A fitted model's guesses for materials that may not exist.

Crystal & Space group & Functional & Crystal binding energy relative to isolated atoms [eV per atom] \\
\hline
Si14Ni7AgGe2Se48 & #164 & ML-r2SCAN+rVV10 & 3.79 \\
ordered Ba0.75Ca0.25Br2 & #139 & ML-r2SCAN+rVV10 & 4.19 \\
Y2SbTe & #166 & ML-r2SCAN+rVV10 & 5.04 \\
Hf3Ge2C2 & #166 & ML-r2SCAN & 6.74 \\
Hg2Ga3 & R-3 & ML-r2SCAN+rVV10 & 2.08 \\
Rb2WO(O2)F4 & #1 & ML-r2SCAN+rVV10 & 4.75 \\
BaTa4Sn8 & #139 & ML-r2SCAN & 4.63 \\
S2H2SrO4 & #123 & ML-r2SCAN+rVV10 & 4.26 \\
Sc2Ir5Zn5 & #47 & ML-r2SCAN & 4.69 \\
LiInF6 & #2 & ML-r2SCAN & 3.34 \\
LaRhIn2 & Pmmn & ML-r2SCAN & 4.24 \\
Sr5Rh4Sn & #123 & ML-r2SCAN & 3.64 \\
GaMo2Te4 & #166 & ML-r2SCAN & 3.61 \\
Al3Si & #194 & ML-r2SCAN & 3.66 \\
Sr4InBi & #59 & ML-r2SCAN & 2.65 \\
ordered Cs0.5K0.5PbSb & #156 & ML-r2SCAN+rVV10 & 2.67 \\